This document contains no calculations or measurements, only machine-learned estimates of what each named method would give. Some random noise has been added.

The short answer is that the ML-estimated r²SCAN segregation energy (dopant energy at the best interface site minus that inside the semiconductor) for the Hf_i defect at the Ge(100) face beneath a layer of Ni2Ge (remark: an idealized interface) is -2.9 eV.
System: P substituting for Si at the interface of RhSn on Si(111) (remark: an idealized interface); functional: ML-estimated r²SCAN; interface segregation energy (lowest-energy interface site minus semiconductor bulk site): -1.0 eV.
Property: relaxed work of separation (impurity left on the energetically preferred surface); system: a film of Ni(001) on PtCoO2(01-12) with O at 12.3 atoms per nm² at the interface (remark: not checked against measurements); ML-estimated r²SCAN value: 1.3 J m-2.
Applied to the Pd interstitial at an interface site in the Os/Ge(100) stack (remark: an idealized interface), ML-estimated r²SCAN gives the segregation energy (best interface site versus semiconductor bulk, negative values favour pile-up) as about -1.80 eV.
According to ML-estimated HSE, the complex binding energy (> 0 is attractive) for neutral pair from neutral constituents for the Ag$_{Ge}$–Pd$_{i}$ complex in zinc-blende Si$_{0.5}$Ge$_{0.5}$ (F$\bar{4}$3m, ordered mixed crystal) equals 1.6 eV.
As for B-terminated MgB2(0001) coated with Mg(0001), with 8.8 Mn atoms per square nanometre at the boundary (remark: not checked against measurements), the relaxed interfacial work of separation with ML-estimated r²SCAN comes out at about 2.84 J m-2.
Turning to S on O's site next to interstitial H in rutile GeO2 (P42/mnm), the ML-estimated HSE binding energy E_b (neutral defects, positive = bound) amounts to about -0.19 eV.
